Rough figures, taken from calculations and perturbed at random

Q: What does approximate DFT (r2SCAN) give for copper diffusing interstitially in wurtzite BeO in P6_3mc (+1 charge state)?
A: The E_m in the (0 0 1) plane is 1.05 eV.

Q: What does approximate hybrid DFT (HSE06) give for lanthanum diffusing interstitially in 3C-SiC in F-43m (+3 charge state)?
A: The migration barrier in all three dimensions is 3.12 eV.

Task: estimate the approximate hybrid DFT (HSE06) result for O migration by the vacancy mechanism in ZnS in F-43m (zinc-blende, on S's site, paired with a vacancy of S, charge 0).
Answer: migration barrier in all three dimensions 2.98 eV

Task: estimate the approximate DFT (r2SCAN) result for palladium diffusing interstitially in zinc-blende BN in F-43m (+2 charge state, unpaired electrons: 2) (remark: If the spin changes on the way, to 0 unpaired electrons, the barrier in r2SCAN could be as low as 2.29 eV; In HSE06 the form with 0 unpaired electrons is 0.10 eV lower, and its own barrier is 2.36 eV).
Answer: migration barrier in all three dimensions 2.58 eV

Q: What does approximate DFT (r2SCAN) give for nitrogen diffusing interstitially in zinc-blende GaAs in F-43m (-1 charge state)?
A: The migration barrier in all three dimensions is 1.03 eV.

Q: What does approximate DFT (r2SCAN) give for magnesium diffusing interstitially in zinc-blende ZnTe in F-43m (+2 charge state)?
A: The migration barrier in all three dimensions is 0.61 eV.

Q: What does approximate DFT (r2SCAN) give for indium diffusing interstitially in rock-salt MgO in Fm-3m (+1 charge state)?
A: The migration barrier in all three dimensions is 0.92 eV.

Task: estimate the approximate DFT (r2SCAN) result for O migration by the interstitial mechanism in TiN in Fm-3m (rock-salt).
Answer: migration barrier in all three dimensions 1.04 eV

Task: estimate the approximate hybrid DFT (HSE06) result for lithium diffusing interstitially in diamond-cubic Ge in Fd-3m (+1 charge state).
Answer: migration barrier in all three dimensions 0.75 eV

Task: estimate the approximate hybrid DFT (HSE06) result for tin diffusing interstitially in diamond-cubic Si in Fd-3m (+2 charge state).
Answer: migration barrier in all three dimensions 1.13 eV

Q: What does approximate DFT (r2SCAN) give for sodium diffusing interstitially in wurtzite AlN in P6_3mc (+1 charge state) (remark: r2SCAN's barrier changed by +0.40 eV from the smaller supercell to the larger, so it may not be converged in the cell's size)?
A: The E_m in the (0 0 1) plane is 1.29 eV.

Q: What does approximate DFT (r2SCAN) give for boron diffusing interstitially in tetragonal SrTiO3 in I4/mcm (+3 charge state)?
A: The migration barrier in all three dimensions is 2.16 eV.